Estimates from a network trained on simulations for materials that may not exist

We ran ML-r2SCAN meta-GGA on Zr4ScNb2Ni6P8 [No. 127] and found that its reflectivity for light of wavelength 450 nm is 46.6 %.